Predictions of a model fitted to DFT for real and hypothetical materials

With ML-DFT-r2SCAN, we obtain for amorphous As67Mg24Sr9 oxynitride with 38% N (remark: a learned potential made the glass) a formation energy of -1.60 eV atom⁻¹.
With ML-r2SCAN+D3, we obtain for melt-quenched amorphous Te53Se18Ge16Sb13 (remark: a learned potential made the glass) a formation energy of -0.01 eV atom⁻¹.
Calculations on melt-quenched amorphous Se47Si27Sn17Te9 with ML-r2SCAN+D3 (remark: a learned potential made the glass) yield a formation energy of -0.29 eV atom⁻¹.
With ML-DFT-r2SCAN, we obtain for melt-quenched amorphous Si0.51La0.31Y0.18O1.6N0.1 (remark: a learned potential made the glass) a formation energy of -3.25 eV atom⁻¹.
Calculations on melt-quenched amorphous Te43Ge38Se19 with ML-r2SCAN+D3 (remark: a learned potential made the glass) yield a formation energy of -0.01 eV atom⁻¹.
Calculations on melt-quenched amorphous Si0.74Al0.15Sc0.11O1.18N0.46 with ML-DFT-r2SCAN (remark: a learned potential made the glass) yield a formation energy of -2.42 eV atom⁻¹.
Calculations on melt-quenched amorphous Al2O3-TiO2-Sc2O3 (36 mol% Al2O3 and 7.9 mol% Sc2O3, balance TiO2) with ML-DFT-r2SCAN (remark: a learned potential made the glass) yield a formation energy of -3.09 eV atom⁻¹.
Calculations on melt-quenched amorphous Se65Te18As17 with ML-r2SCAN+D3 (remark: a learned potential made the glass) yield a formation energy of 0.05 eV atom⁻¹.
With ML-r2SCAN+D3, we obtain for melt-quenched amorphous Se45As21S18Ge16 (remark: a learned potential made the glass) a formation energy of -0.12 eV atom⁻¹.
Calculations on amorphous Ge15Sb10S75 with ML-r2SCAN+D3 (remark: a learned potential made the glass) yield a formation energy of -0.14 eV atom⁻¹.
With ML-DFT-r2SCAN, we obtain for amorphous La50Si38Y12 oxynitride with 20% N (remark: a learned potential made the glass) a formation energy of -3.04 eV atom⁻¹.
With ML-r2SCAN+D3, we obtain for melt-quenched amorphous Te55Si17S17Ge11 (remark: a learned potential made the glass) a formation energy of -0.11 eV atom⁻¹.
With ML-r2SCAN+D3, we obtain for amorphous As47Sb18Se23Te12 (remark: a learned potential made the glass) a formation energy of 0.04 eV atom⁻¹.
Calculations on melt-quenched amorphous Sc2O3-SiO2 (38.9 mol% Sc2O3, balance SiO2) with ML-DFT-r2SCAN (remark: a learned potential made the glass) yield a formation energy of -3.31 eV atom⁻¹.
With ML-r2SCAN+D3, we obtain for melt-quenched amorphous As35Te32Ge18Si15 (remark: a learned potential made the glass) a formation energy of 0.07 eV atom⁻¹.
With ML-DFT-r2SCAN, we obtain for melt-quenched amorphous SiO2-CaO (33 mol% CaO, balance SiO2) (remark: a learned potential made the glass) a formation energy of -3.07 eV atom⁻¹.
Calculations on amorphous Mg54S46 oxide with ML-DFT-r2SCAN (remark: a learned potential made the glass) yield a formation energy of -2.60 eV atom⁻¹.
Calculations on melt-quenched amorphous Te62Ge20Ga18 with ML-r2SCAN+D3 (remark: a learned potential made the glass) yield a formation energy of -0.08 eV atom⁻¹.
With ML-DFT-r2SCAN, we obtain for melt-quenched amorphous La2O3-Al2O3-SiO2 (34.9 mol% Al2O3 and 11.3 mol% SiO2, balance La2O3) (remark: a learned potential made the glass) a formation energy of -3.43 eV atom⁻¹.
Calculations on melt-quenched amorphous La2O3-Al2O3-SiO2 (34.4 mol% La2O3 and 29.5 mol% Al2O3, balance SiO2) with ML-DFT-r2SCAN (remark: a learned potential made the glass) yield a formation energy of -3.37 eV atom⁻¹.
Calculations on amorphous Si70Ta27Al3 oxynitride with 26% N with ML-DFT-r2SCAN (remark: a learned potential made the glass) yield a formation energy of -2.34 eV atom⁻¹.
With ML-DFT-r2SCAN, we obtain for melt-quenched amorphous SiO2-Y2O3-Ta2O5-Al2O3 (18.8 mol% Y2O3, 17.4 mol% Ta2O5 and 8.7 mol% Al2O3, balance SiO2) (remark: a learned potential made the glass) a formation energy of -3.18 eV atom⁻¹.
With ML-DFT-r2SCAN, we obtain for melt-quenched amorphous Sr0.54Si0.46O0.89N0.38 (remark: a learned potential made the glass) a formation energy of -2.55 eV atom⁻¹.
With ML-DFT-r2SCAN, we obtain for melt-quenched amorphous Ta2O5-SiO2-La2O3 (30.3 mol% Ta2O5 and 7.6 mol% La2O3, balance SiO2) (remark: a learned potential made the glass) a formation energy of -3.03 eV atom⁻¹.